Surrogate-model predictions

Within estimated r2SCAN+rVV10, Sc(0001) on Sn-ended Zr2SnC(0001) (211 MAX structure) (remark: this method has passed no lab check, and failed one on pairs that react) is found to have a work of separation of 3.35 J/m².

Within estimated r2SCAN+rVV10, TaN(10-10) [P-6m2]/orthorhombic SrNbO3(010) is found to have a work of separation of 2.4 J/m².